hexagonal CaAgP (101̄0)/cubic GaN (110) was studied in ML-r2SCAN+rVV10, where its minimum distance across the interface d_min equals 2.21 Å.
Within ML-r2SCAN+rVV10, hexagonal LaGa₂ (0001)/cubic Si (100), coincidence cell 3 is found to have a minimum distance across the interface d_min of 2.73 Å.
Within ML-r2SCAN+rVV10, Fm-3m Pd(110) on Pm-3m FeCo(110) is found to have a minimum distance across the interface d_min of 2.44 Å.
Within ML-r2SCAN+rVV10, cubic PaIr₃ (110)/cubic LaAlO₃ (110) is found to have a minimum distance across the interface d_min of 2.08 Å.
Within ML-r2SCAN+rVV10, trigonal BaZnO₂ (011̄2)/tetragonal Ga₂AsP (100) [zincblende (110)] is found to have a minimum distance across the interface d_min of 1.86 Å.
Within ML-r2SCAN+rVV10, orthorhombic OsP₂ (010)/monoclinic MoO₂ (010) is found to have a minimum distance across the interface d_min of 1.68 Å.
Within ML-r2SCAN+rVV10, cubic K₂S (111)/orthorhombic GeSe (100) is found to have a minimum distance across the interface d_min of 3.04 Å.
Within ML-r2SCAN+rVV10, triclinic CaGe₂O₅ (100)/cubic PbTe (100) is found to have a minimum distance across the interface d_min of 2.45 Å.